Surrogate-model predictions

ML-estimated r²SCAN+rVV10 run on Pmmn Ag3Sn(001)/C2/m As2Te3(001) (remark: this method failed a lab check: work of separation) finished: ideal work of separation = 0.6 J/m²
ML-estimated r²SCAN+rVV10 run on Fd-3m Fe3O4(100)/Pm-3m Ti3InN(100) finished: ideal work of separation = 4.1 J/m²
ML-estimated r²SCAN+rVV10 run on Fm-3m La(111) on I41md TaAs(101) finished: ideal work of separation = 3.1 J/m²
ML-estimated r²SCAN+rVV10 run on Pm-3m RuAl(100)/Pnma BaCu2S2(001) (remark: this method failed a lab check: work of separation) finished: ideal work of separation = 3.4 J/m²
ML-estimated r²SCAN+rVV10 run on R-3m PtCoO2(0001)/R-3 MgTiO3(0001) (remark: this method failed a lab check: work of separation) finished: ideal work of separation = 2.6 J/m²
ML-estimated r²SCAN+rVV10 run on K(110) on BaWO4(101) (scheelite structure) (remark: this method failed a lab check: a work of adhesion's change between two substrates) finished: ideal work of separation = 0.6 J/m²
ML-estimated r²SCAN+rVV10 run on interface between Li(110) and HfGeO4(001) (remark: this method failed a lab check: a work of adhesion's change between two substrates) finished: ideal work of separation = 2.6 J/m²
ML-estimated r²SCAN+rVV10 run on Fm-3m TiN(100)/P6222 NbGe2(10-10) finished: ideal work of separation = 1.8 J/m²
ML-estimated r²SCAN+rVV10 run on Pnma NdBO3(101)/P4/mmm K2PdCl4(001) finished: ideal work of separation = 0.5 J/m²
ML-estimated r²SCAN+rVV10 run on Fm-3m LuS(100)/I-42m Ag2ZnSnS4(110) (remark: this method failed a lab check: work of separation) finished: ideal work of separation = 1.8 J/m²
ML-estimated r²SCAN+rVV10 run on P-421c Pd4Se(110)/Im-3m Ra(100) finished: ideal work of separation = 2.8 J/m²
ML-estimated r²SCAN+rVV10 run on Fm-3m Au(100)/Fd-3m Bi2Ir2O7(100) finished: ideal work of separation = 1.1 J/m²
ML-estimated r²SCAN+rVV10 run on Fm-3m La(100)/P63/mmc Ru(10-10) finished: ideal work of separation = 4 J/m²
ML-estimated r²SCAN+rVV10 run on Pm-3m MgPd(111)/P21/c BaO2H2(001) (remark: this method failed a lab check: work of separation) finished: ideal work of separation = 1.1 J/m²
ML-estimated r²SCAN+rVV10 run on P2/c LuTaO4(010)/R-3m MgB9N(10-11) finished: ideal work of separation = 1.2 J/m²
ML-estimated r²SCAN+rVV10 run on Fm-3m CoSi2(110) on F-43m ThNiSn(110) (remark: this method failed a lab check: work of separation) finished: ideal work of separation = 2.8 J/m²